Crystal & Symmetry & Method & Result \\
\hline
potassium zinc trifluoride (KZnF$_{3}$) & P6$_{3}$/mmc & ML-HSE06 & electronic contribution to the dielectric constant 2.13 \\
CaCu$_{3}$Hf$_{4}$O$_{12}$ & Im$\bar{3}$, #204 & ML-r2SCAN and HSE06 & electronic contribution to the dielectric constant 4.46 \\
BaBiO(AsO4) & C2/m & ML-r2SCAN & electronic contribution to the dielectric constant 3.64 \\
PdPt$_{2}$S$_{3}$ & P4$_{2}$/mmc, #131 & ML-r2SCAN & electronic contribution to the dielectric constant 13.8 \\
F$_{6}$FeGa & R$\bar{3}$, #148 & ML-r2SCAN+U and HSE06 & electronic contribution to the dielectric constant 2.34 \\
Fe$_{2}$LaO$_{12}$V$_{3}$ & P6$_{3}$/m, #176 & ML-HSE06 & electronic contribution to the dielectric constant 4.13 \\
Bi$_{2}$Cu$_{2}$O$_{10}$Sm$_{2}$Ti & P2$_{1}$/c, #14 & ML-HSE06, on the structure from r2SCAN+U & electronic contribution to the dielectric constant 5.25 \\
Al$_{4}$Cu$_{3}$PS$_{6}$ & R3, #146 & ML-r2SCAN & optical dielectric constant calculated with r2SCAN 6.29 \\
Ba$_{6}$IrMnO$_{24}$Y$_{8}$ & P$\bar{1}$, #2 & ML-r2SCAN & optical dielectric constant calculated with r2SCAN 5.02 \\
Ba$_{3}$O$_{8}$Ti$_{2}$ & Cm, #8 & ML-HSE06 & electronic contribution to the dielectric constant 3.61 \\
AsCa$_{4}$OSb & I4mm, #107 & ML-HSE06 & electronic contribution to the dielectric constant 7.04 \\
BeC$_{3}$CaSi$_{2}$ & P6$_{3}$/mmc, #194 & ML-r2SCAN & optical dielectric constant calculated with r2SCAN 7.90 \\
AgAuI$_{2}$ & Ibam, #72 & ML-HSEsol & electronic contribution to the dielectric constant 4.75 \\
K2AgRhI6 & P-4m2 & ML-r2SCAN & optical dielectric constant calculated with r2SCAN 5.36 \\
CaCd$_{3}$F$_{8}$ & C2, #5 & ML-r2SCAN & electronic contribution to the dielectric constant 2.50 \\
Cs$_{3}$F$_{14}$InTa$_{2}$ & P2$_{1}$/m, #11 & ML-r2SCAN & electronic contribution to the dielectric constant 2.33 \\
Ca$_{2}$Cu$_{2}$F$_{2}$SeTe & P4mm, #99 & ML-HSE06 & electronic contribution to the dielectric constant 5.54 \\
AuKO$_{2}$ & P2$_{1}$/c, #14 & ML-HSE06, on the structure from r2SCAN & high-frequency dielectric constant (HSE06) 3.86 \\
Cd$_{2}$O$_{19}$SiTa$_{4}$V$_{2}$ & P6$_{3}$mc, #186 & ML-r2SCAN & optical dielectric constant calculated with r2SCAN 4.47 \\
CdFeZr(PO4)3 & R3c & ML-HSE06 & electronic contribution to the dielectric constant 3.07 \\
BeBi$_{5}$Cs$_{8}$DyMg$_{2}$ & P1, #1 & ML-HSE06 & electronic contribution to the dielectric constant 6.23 \\
CeK$_{2}$LaO$_{4}$ & P2/m, #10 & ML-HSE06 & electronic contribution to the dielectric constant 3.33 \\
GeMo$_{3}$S$_{6}$Se$_{2}$ & P$\bar{1}$, #2 & ML-r2SCAN and r2SCAN+rVV10 & electronic contribution to the dielectric constant 11.5 \\
InSSi$_{4}$ & R$\bar{3}$m, #166 & ML-HSE06, on the structure from r2SCAN & high-frequency dielectric constant (HSE06) 9.4 \\